Machine-learning estimates for known or invented materials (not simulated directly)

orthorhombic Li₂CaGeSe₄ (Pmn2₁)
functional: ML-r2SCAN+rVV10 shifted to the HSE06 gap
birefringence at 589 nm: 0.044

cubic TlZnLaBaO₆ (F-43m)
functional: ML-hybrid DFT (HSE06)
predicted band gap with spin-orbit coupling: 0.29 eV

ScZn on AlN(10-10)
functional: ML-r2SCAN with HSE06 band edges
remark: this method failed a lab check
hole barrier: 3.15 eV

tetragonal AlYSrTe₄ (P4/nbm)
functional: ML-r2SCAN with spin–orbit coupling
valence spin splitting: 0.00 meV

tetragonal RhCu₂Zr₂ (P4/mbm)
functional: ML-DFT (r2SCAN)
interband ε2 (2 eV): 16.6

orthorhombic AlIn₂AuSc₃Ge₂ (Amm2)
functional: ML-DFT (r2SCAN)
elastic constant (C11): 132 GPa

Fe(110) on V-ended SrVO3(001) (cubic perovskite structure)
functional: ML-r2SCAN+rVV10
spacing: 1.72 Å

SrFe2O5 (C2/c)
functional: ML-r2SCAN+U
predicted least direct gap: 0.78 eV

rhombohedral Ir₃Ga₁₃AlBa₂ (R-3m)
functional: ML-DFT (r2SCAN)
spin polarisation at Fermi level: 2 %

trigonal Al₂SbTe (P-3m1)
functional: ML-DFT (r2SCAN)
refractive index: 2.85

trigonal MoCr₂Mn₂Ho₂O₁₂ (P3m1)
functional: ML-r2SCAN+U
elastic constant (C33): 280 GPa

Co2ScRh3S8 (R-3m)
functional: ML-r2SCAN+rVV10
density: 4.98 g/cm³

orthorhombic AlBa₄SbO₈ (Cmmm), at 300 K
functional: ML-DFT (r2SCAN)
isochoric heat capacity: 2.23 MJ/(m³ K)

monoclinic ordered Cd₀.₅Zn₀.₅O (Cm)
functional: ML-DFT (r2SCAN)
density: 6.36 g/cm³

orthorhombic NiCeGe₂ (Cmcm)
functional: ML-DFT (r2SCAN)
plasmonic quality −ε1/ε2 at 633 nm: 0.03

trigonal Sn₄Au₃CuLa₂ (P3m1)
functional: ML-DFT (r2SCAN)
interband ε2 (0.75 eV): 34.6